Surrogate-model predictions

compound; space group; system; method; result
BN; F-43m; iodine hopping via vacancies, zinc-blende, on N's site, paired with a vacancy of N, charge +3; estimated HSE06; migration enthalpy 7.49 eV
SiC; -; N_Si bound to a nearest-neighbour Si vacancy, q = +1, 3C; ML-estimated r2SCAN; migration barrier 6.98 eV
wurtzite ZnO; P63mc; C on O's site next to In on Zn's site; surrogate HSE06; neutral complex dissociation energy 1.47 eV
anatase TiO2; I41/amd; As on the O sublattice next to the Cl-on-O substitution; surrogate HSE06; complex binding energy, As_O(+7) + Cl_O(+1) → As_O–Cl_O(+8) -0.31 eV
zinc-blende SiGe; F-43m; 1NN complex of a single Br atom replacing Si with B on the Ge sublattice, an ordered alloy; ML-predicted HSE06; charge-neutral pair binding energy 1.44 eV
HfZrO4; Pc; Fe migration by the interstitial mechanism, ordered ferroelectric, charge +4; ML-HSE06; diffusion barrier 2.53 eV
cuprite Cu2O; -; K on interstitial sites in charge state +1; ML-predicted HSE06; migration barrier 0.23 eV
Al2O3; C2/m; C hopping via vacancies, θ-phase, on O's site, paired with a vacancy of O, charge +2; ML-r2SCAN; migration enthalpy 2.81 eV